Machine-learning estimates for real and hypothetical materials (not first-principles results):

Calculations on the junction between In₀.₆₈₇₅Al₀.₃₁₂₅As₀.₆₈₇₅P₀.₃₁₂₅ and In₀.₅Al₀.₅As₀.₈₇₅Sb₀.₁₂₅ on a (001) GaSb substrate with ML-HSE06 + spin-orbit coupling (remark: this method failed a lab check) yield an E_v(first layer) - E_v(second layer) of -0.10 eV.

With ML-HSE06 + spin-orbit coupling, we obtain for the junction between Si and Ge₀.₁₈₇₅Si₀.₈₁₂₅ on a (110) MgS₀.₆₈₇₅Se₀.₃₁₂₅ substrate (remark: this method failed a lab check) an E_v(first layer) - E_v(second layer) of -0.08 eV.

With ML-HSE06 + spin-orbit coupling, we obtain for In0.75Ga0.25As0.875P0.125/AlAs0.125Sb0.875 on GaAs(001) (remark: this method failed a lab check) an E_v(first layer) - E_v(second layer) of -0.43 eV.

With ML-HSE06 + spin-orbit coupling, we obtain for the junction between Ge and Al₀.₆₂₅Ga₀.₃₇₅As₀.₅P₀.₅ on a (110) ZnSe₀.₁₈₇₅Te₀.₈₁₂₅ substrate (remark: this method failed a lab check) an E_v(first layer) - E_v(second layer) of 0.95 eV.

With ML-HSE06 + spin-orbit coupling, we obtain for the junction between Ge₀.₂₅Si₀.₇₅ and Ge₀.₂₈₁₂₅Si₀.₇₁₈₇₅ on a (001) ZnSe substrate (remark: this method failed a lab check) an E_v(first layer) - E_v(second layer) of -0.01 eV.

With ML-HSE06 + spin-orbit coupling, we obtain for the junction between Al₀.₃₇₅Ga₀.₆₂₅As₀.₆₈₇₅P₀.₃₁₂₅ and GaP₀.₁₈₇₅As₀.₈₁₂₅ on a (001) GaAs substrate (remark: this method failed a lab check) an E_v(first layer) - E_v(second layer) of -0.26 eV.

With ML-HSE06 + spin-orbit coupling, we obtain for Al0.9375Ga0.0625As0.6875P0.3125/Si0.8125Ge0.15625Sn0.03125 on ZnS(110) (remark: this method failed a lab check) an E_v(first layer) - E_v(second layer) of -0.68 eV.

With ML-HSE06 + spin-orbit coupling, we obtain for the junction between GaSb₀.₃₁₂₅As₀.₆₈₇₅ and In₀.₅₆₂₅Al₀.₃₁₂₅Ga₀.₁₂₅P on a (001) AlAs substrate (remark: this method failed a lab check) an E_v(first layer) - E_v(second layer) of 1.08 eV.

Calculations on the junction between Al₀.₀₆₂₅Ga₀.₉₃₇₅As₀.₆₈₇₅P₀.₃₁₂₅ and Al₀.₆₈₇₅Ga₀.₃₁₂₅As₀.₃₇₅P₀.₆₂₅ on a (110) InAs substrate with ML-HSE06 + spin-orbit coupling (remark: this method failed a lab check) yield an E_v(first layer) - E_v(second layer) of 0.36 eV.

With ML-HSE06 + spin-orbit coupling, we obtain for the junction between MgS and Al₀.₁₈₇₅In₀.₈₁₂₅P on a (001) GaSb substrate (remark: this method failed a lab check) an E_v(first layer) - E_v(second layer) of -1.71 eV.

Calculations on the junction between InSb₀.₉₃₇₅As₀.₀₆₂₅ and In₀.₈₁₂₅Al₀.₁₈₇₅As₀.₆₈₇₅Sb₀.₃₁₂₅ on a (001) InP substrate with ML-HSE06 + spin-orbit coupling (remark: this method failed a lab check) yield an E_v(first layer) - E_v(second layer) of 0.72 eV.

Calculations on the junction between In₀.₂₅Al₀.₆₈₇₅Ga₀.₀₆₂₅P and GaSb₀.₈₇₅As₀.₁₂₅ on a (001) InP substrate with ML-HSE06 + spin-orbit coupling (remark: this method failed a lab check) yield an E_v(first layer) - E_v(second layer) of -1.28 eV.